Estimates from a network trained on simulations for possibly hypothetical materials.

ML-r2SCAN+rVV10 run on a-Si-Hf-O-N (cation ratio Si:Hf = 67:33, N/(N+O) = 0.05) (remark: a learned potential made the glass) finished: bond length averaged over all bonds = 1.814 Å
ML-r2SCAN+rVV10 run on silicon-carbon-hydrogen glass (66 at.% Si, 18 at.% C and 16 at.% H, density 2.148 g/cm³) (remark: a learned potential made the glass) finished: bond length averaged over all bonds = 2.195 Å
ML-r2SCAN+rVV10 run on melt-quenched amorphous P0.31Se0.29Ta0.25Te0.15 (remark: a learned potential made the glass) finished: bond length averaged over all bonds = 2.507 Å
ML-r2SCAN+rVV10 run on melt-quenched amorphous silicon aluminum oxynitride (Si0.65Al0.35O1.26N0.376) (remark: a learned potential made the glass) finished: bond length averaged over all bonds = 1.715 Å
ML-r2SCAN+rVV10 run on amorphous Si76N14H6O4 at 1.570 g/cm³ (remark: a learned potential made the glass) finished: bond length averaged over all bonds = 2.203 Å
ML-r2SCAN+rVV10 run on melt-quenched amorphous S0.88Al0.08Te0.04 (remark: a learned potential made the glass) finished: bond length averaged over all bonds = 2.140 Å
ML-r2SCAN+rVV10 run on melt-quenched amorphous Zn0.96O0.04 (mass density 2.232 g cm⁻³) (remark: a learned potential made the glass) finished: bond length averaged over all bonds = 2.346 Å
ML-r2SCAN+rVV10 run on melt-quenched amorphous Si0.85W0.08Ti0.07Ox (remark: a learned potential made the glass) finished: bond length averaged over all bonds = 1.670 Å
ML-r2SCAN+rVV10 run on melt-quenched amorphous Al0.4Zr0.34Hf0.26O1.8 (remark: a learned potential made the glass) finished: bond length averaged over all bonds = 2.021 Å
ML-r2SCAN+rVV10 run on melt-quenched amorphous Ti0.43Nb0.34La0.23O2.06 (remark: a learned potential made the glass) finished: bond length averaged over all bonds = 2.121 Å
ML-r2SCAN+rVV10 run on melt-quenched amorphous Se0.67As0.33 (remark: a learned potential made the glass) finished: bond length averaged over all bonds = 2.417 Å
ML-r2SCAN+rVV10 run on melt-quenched amorphous zirconium potassium oxynitride (Zr0.65K0.35O0.932N0.362) (remark: a learned potential made the glass) finished: bond length averaged over all bonds = 2.366 Å
ML-r2SCAN+rVV10 run on melt-quenched amorphous Ta0.47S0.42As0.11 (remark: a learned potential made the glass) finished: bond length averaged over all bonds = 2.609 Å
ML-r2SCAN+rVV10 run on amorphous Si51Li28Al21 oxide (remark: a learned potential made the glass) finished: bond length averaged over all bonds = 1.757 Å
ML-r2SCAN+rVV10 run on melt-quenched amorphous phosphorus boron oxynitride (P0.73B0.27O0.533N1.132) (remark: a learned potential made the glass) finished: bond length averaged over all bonds = 1.653 Å
ML-r2SCAN+rVV10 run on a-TaHfLaNbOx (Ta:Hf:La:Nb = 40:32:18:10) (remark: a learned potential made the glass) finished: bond length averaged over all bonds = 2.136 Å
ML-r²SCAN run on a-Ni0.8Mo0.13B0.07 (remark: a learned potential made the glass) finished: bond length averaged over all bonds = 2.480 Å
ML-r2SCAN+rVV10 run on melt-quenched amorphous Ca0.59Al0.41O1.2 (remark: a learned potential made the glass) finished: bond length averaged over all bonds = 2.200 Å
ML-r2SCAN+rVV10 run on melt-quenched amorphous GeSiTiTeOx (Ge:Si:Ti:Te = 36:24:24:16) (remark: a learned potential made the glass) finished: bond length averaged over all bonds = 1.777 Å
ML-r²SCAN run on amorphous iron-phosphorus (70 at.% Fe and 30 at.% P) (remark: a learned potential made the glass) finished: bond length averaged over all bonds = 2.536 Å
ML-r2SCAN+rVV10 run on melt-quenched amorphous Si0.58Zn0.23Ga0.19O1.68 (remark: a learned potential made the glass) finished: bond length averaged over all bonds = 1.751 Å
ML-r2SCAN+rVV10 run on amorphous As16Sb4Se80 (remark: a learned potential made the glass) finished: bond length averaged over all bonds = 2.421 Å
ML-r2SCAN+rVV10 run on melt-quenched amorphous Nb0.56Si0.21In0.12Al0.11O2.17 (remark: a learned potential made the glass) finished: bond length averaged over all bonds = 1.908 Å
ML-r2SCAN+rVV10 run on melt-quenched amorphous Na0.76C0.18N0.06 (mass density 2.525 g cm⁻³) (remark: a learned potential made the glass) finished: bond length averaged over all bonds = 2.729 Å